ML-r²SCAN+rVV10 predicts that amorphous As48In13Sb12Te27 (remark: a learned potential made the glass) has an elastic modulus (E) of 29 GPa. ML-r²SCAN+rVV10 predicts that amorphous Ge83Al17 oxide (remark: a learned potential made the glass) has an elastic modulus (E) of 51 GPa. ML-r2SCAN predicts that amorphous Co59B31Ta10 (remark: a learned potential made the glass; the modulus is about 15% above a fully relaxed glass's) has an elastic modulus (E) of 218 GPa. ML-r²SCAN+rVV10 gives a-Y2O3-HfO2-ZrO2 (molar ratio 52.7:30.5:16.8) (remark: a learned potential made the glass) an elastic modulus (E) of 123 GPa. ML-r²SCAN+rVV10 gives a-Hf0.6Al0.35La0.05O1.2N0.4 (remark: a learned potential made the glass) an elastic modulus (E) of 154 GPa. ML-r²SCAN+rVV10 predicts that a-TiO2-GeO2-La2O3 (molar ratio 68.1:27.2:4.7) (remark: a learned potential made the glass) has an elastic modulus (E) of 100 GPa. ML-r²SCAN+rVV10 gives a-In2O3-ZnO-Ga2O3 (42.5 mol% ZnO and 7.9 mol% Ga2O3, balance In2O3) (remark: a learned potential made the glass) an elastic modulus (E) of 106 GPa. ML-r²SCAN+rVV10 predicts that a-La2O3-SrO-K2O (molar ratio 78.7:14.8:6.5) (remark: a learned potential made the glass) has an elastic modulus (E) of 67 GPa. ML-r²SCAN+rVV10 gives amorphous Ti59Zr41 oxide (remark: a learned potential made the glass) an elastic modulus (E) of 131 GPa. ML-r²SCAN+rVV10 gives a-Al2O3-TiO2 (molar ratio 83.5:16.5) (remark: a learned potential made the glass) an elastic modulus (E) of 160 GPa. ML-r²SCAN+rVV10 gives a-Al2O3-SiO2-TiO2 (molar ratio 37.9:49.7:12.4) (remark: a learned potential made the glass) an elastic modulus (E) of 106 GPa. ML-r²SCAN+rVV10 predicts that a-Se68Te25Ge7 (remark: a learned potential made the glass) has an elastic modulus (E) of 15 GPa. ML-r²SCAN+rVV10 gives amorphous Zr45Ta29Hf26 oxide (remark: a learned potential made the glass) an elastic modulus (E) of 127 GPa. ML-r²SCAN+rVV10 predicts that a-C22N23Si55 (mass density 2.251 g cm⁻³) (remark: a learned potential made the glass) has an elastic modulus (E) of 142 GPa. ML-r²SCAN+rVV10 gives amorphous Al51Y49 oxynitride with 93% N (remark: a learned potential made the glass) an elastic modulus (E) of 147 GPa. ML-r²SCAN+rVV10 gives amorphous B57Si28Co15 oxide (remark: a learned potential made the glass) an elastic modulus (E) of 39 GPa.